Calculated results with some random noise added

crystal & space group & system & theory & remark & result \\
\hline
hafnon, HfSiO4 & - & W interstitial in the +2 charge state, unpaired electrons: 2 & approximate HSE06 & - & hopping barrier for long-range diffusion (along [0 0 1]) 1.21 eV \\
ZrN & Fm-3m & Sn migration by the vacancy mechanism, rock-salt, on Zr's site, paired with a vacancy of Zr & approximate r2SCAN & - & energy barrier for diffusion (excluding formation) (in all three dimensions) 4.13 eV \\
SnO & P4/nmm & interstitial Zn diffusion, tetragonal, charge 0 & approximate r2SCAN & - & migration barrier (within the (0 0 1) plane) 0.39 eV \\
ZrO2 & - & interstitial Pd carrying total charge +2, monoclinic & approximate HSE06 & - & long-range migration barrier (within the (1 0 0) plane) 3.91 eV \\
HfO2 & P21/c & interstitial W diffusion, monoclinic, charge +2 & approximate HSE06 & The program warned of excitonic_instability at the lowest form or on the highest hop, so an electronic state may not be the lowest; At the highest saddle the closed shell isn't the lowest electronic state; If the spin changes on the way, to 2 unpaired electrons, the barrier in r2SCAN could be as low as 2.65 eV; If the spin changes on the way, to 2 unpaired electrons, the barrier in HSE06 could be as low as 2.78 eV & diffusion barrier (along [1 0 1]) 3.14 eV \\
zinc-blende CdTe & - & Cu_i in charge state +1 & approximate HSE06 & - & migration barrier (in all three dimensions) 0.05 eV \\
YF3 & - & Au interstitial [-1], orthorhombic & approximate r2SCAN & - & migration enthalpy (in all three dimensions) 0.87 eV \\
BAs & - & Hf_B + V_B complex, q = -2, zinc-blende & approximate r2SCAN & In r2SCAN the search met a form with two or more host atoms on other elements' sites, 1.5 eV under the path's top; In r2SCAN, at the lowest form, the triplet lies only +0.37 eV from the closed shell before it relaxes, and it has a path only in the smaller cell & migration barrier (in all three dimensions) 3.62 eV \\
BN & - & In on interstitial sites in charge state +1, zinc-blende & approximate HSE06 & - & rate-limiting migration barrier (in all three dimensions) 6.01 eV \\
ZnS & F-43m & 0 state of the O_S–V_S complex, zinc-blende & approximate r2SCAN & - & rate-limiting migration barrier (in all three dimensions) 2.45 eV \\
InGaAs2 & P-4m2 & vanadium migration by the interstitial mechanism, ordered zinc-blende, charge +2, unpaired electrons: 3 & approximate r2SCAN meta-GGA & - & migration barrier (within the (0 0 1) plane) 0.28 eV \\
TiO2 & P42/mnm & interstitial Pt atom in the +2 charge state, rutile & approximate HSE06 & - & activation energy for migration (along [0 0 1]) 1.21 eV \\
Si3N4 & - & O_int carrying total charge -2, β-phase & approximate r2SCAN & - & migration enthalpy (along [0 0 1]) 0.44 eV \\
AlAs & - & O in interstitial configuration [0], zinc-blende & approximate HSE06 & The program warned of excitonic_instability at the lowest form or on the highest hop, so an electronic state may not be the lowest & migration barrier (in all three dimensions) 1.42 eV \\
fcc Rh & - & Cr_Rh bound to a nearest-neighbour Rh vacancy & approximate r2SCAN & - & migration enthalpy (in all three dimensions) 1.24 eV \\
SiGe, ordered as zinc blende (the real alloy is random) & - & Sn in interstitial configuration [0] & approximate r2SCAN & - & migration barrier (in all three dimensions) 1.2 eV \\